{"compound": "Pd1 Rb1 S4 Sb1", "space_group": "I4/mcm", "method": "ML-r2SCAN+rVV10", "me* (∥ ab) [mₑ]": 1.03}
{"compound": "Ag2 La2 O10 Si2 Sn1", "space_group": "P4/mmm", "method": "ML-r2SCAN", "me* (∥ ab) [mₑ]": 0.45}
{"compound": "Ba1 Sb2 Se4", "space_group": "I4/m", "method": "ML-r2SCAN+rVV10", "me* (∥ ab) [mₑ]": 0.59}
{"compound": "Ba2PbThO6", "space_group": "R-3", "method": "ML-r2SCAN", "me* (∥ ab) [mₑ]": 0.67}
{"compound": "Ta12V3Fe2Sb3O48", "space_group": "R3", "method": "ML-r2SCAN+U", "me* (∥ ab) [mₑ]": 6.6}
{"compound": "Gd1 Mo2 O8 Rb1", "space_group": "P-3m1", "method": "ML-r2SCAN", "me* (∥ ab) [mₑ]": 1.04}
{"compound": "O6 Rh1 Sr2 Zn1", "space_group": "I4/m", "method": "ML-r2SCAN+U", "me* (∥ ab) [mₑ]": 1.41}
{"compound": "Cl8 K1 Rb1 Tl2", "space_group": "I-4", "method": "ML-r2SCAN+rVV10", "me* (∥ ab) [mₑ]": 0.74}
{"compound": "Br20 F4 Fr1 K7 Re4", "space_group": "I4mm", "method": "ML-r2SCAN+rVV10", "me* (∥ ab) [mₑ]": 11.6}
{"compound": "Au1 F6 Mo1", "space_group": "R-3", "method": "ML-r2SCAN+U", "me* (∥ ab) [mₑ]": 4.0}
{"compound": "Cd4 Na1 O7 Sb1", "space_group": "P6_3mc", "method": "ML-r2SCAN", "me* (∥ ab) [mₑ]": 0.199}
{"compound": "Sr2BaAs2", "space_group": "P-3m1", "method": "ML-r2SCAN+rVV10", "me* (∥ ab) [mₑ]": 0.53}
{"compound": "Am1 Cl1 F1", "space_group": "P4/nmm", "method": "ML-r2SCAN+rVV10", "me* (∥ ab) [mₑ]": 0.46}
{"compound": "Bi1 Cr2 O6 Y1", "space_group": "R3", "method": "ML-r2SCAN+U", "me* (∥ ab) [mₑ]": 0.95}
{"compound": "Ge1 Li2 Se4 Sr1", "space_group": "I4/m", "method": "ML-r2SCAN+rVV10", "me* (∥ ab) [mₑ]": 0.50}
{"compound": "Ag1 F6 Ir1 Mg1", "space_group": "P-31c", "method": "ML-r2SCAN", "me* (∥ ab) [mₑ]": 0.67}